Surrogate-model predictions for possibly hypothetical materials (not calculations).

According to ML-HSE06 + spin-orbit coupling, InAs/MgSe1−xTex (x = 0.125), pseudomorphic on InP(001) (remark: this method failed a lab check) has an electron barrier from InAs into MgSe0.875Te0.125 of 1.2 eV.

At the ML-r2SCAN meta-GGA level, monoclinic La3NOS2 (C2/m) shows an electron band mass of 1.2 m0.

According to ML-r²SCAN+rVV10, rhombohedral As2K2Na2Zn (R-3m) has a rigidity modulus of 9 GPa.

According to ML-r2SCAN meta-GGA, monoclinic C4H8ClN (P2_1/c) has a high-frequency dielectric constant ε∞ (r2SCAN) of 2.5.

At the ML-r2SCAN meta-GGA level, a hexagonal BPd4Sm(10-11) slab (P6/mmm) shows a vacuum work function of 4.0 eV.

At the ML-r²SCAN+rVV10 level, cubic Co2O (Pn-3m) shows a rigidity modulus of 29 GPa.

At the ML-r²SCAN with HSE06 band edges level, a Ne interstitial in monoclinic ordered CaSe0.2S0.8 (C2/m) (under the most favorable growth conditions for the defect) (remark: further charges may be stable) shows a defect formation energy with EF halfway between the VBM and CBM of 2.0 eV.

According to ML-r²SCAN+rVV10, a film of Ag (111) on LaAsTe (001) (remark: this method failed a lab check) has a work of separation of 1.1 J/m^2.

According to ML-r2SCAN meta-GGA, a monoclinic O2PbSr(001) slab (C2/c) has an E_vac − E_VBM of 4.0 eV.

According to ML-r²SCAN+rVV10, Fm-3m CdF2(111) on P21/c TaON(100) (remark: this method failed a lab check) has a work of separation of 1.5 J/m^2.

At the ML-DFT (PBEsol) level, a rhombohedral In6Mn3Y2Zn8(10-11) slab (R-3m) shows a vacuum work function of 4.2 eV.

According to ML-r2SCAN meta-GGA, a monoclinic BiK3Sc2Se6(10-1) slab (C2/m) (from the bulk band edges) has an E_vac − E_VBM of 4.9 eV.

At the ML-r2SCAN meta-GGA level, rhombohedral Al2Co2La3O12Sm (R32) (remark: 4f levels left out) shows a predicted electronic band gap of 1.7 eV.

According to ML-r²SCAN with HSE06 band edges, H on S's site in Cu2CdSnSe3S (Cm) (remark: further charges may be stable) has an E(0/+) - E_VBM of 0.7 eV.

According to ML-r²SCAN with HSE06 band edges, Cr replacing vanadium in triclinic AlVO4 (aluminium orthovanadate) (P-1) (remark: further charges may be stable) has an E(0/+) - E_VBM of 2.5 eV.

At the ML-r²SCAN+rVV10 level, amorphous Sb39Ge17Si23Se21 (remark: a learned potential made the glass) shows a Young's modulus of elasticity of 40 GPa.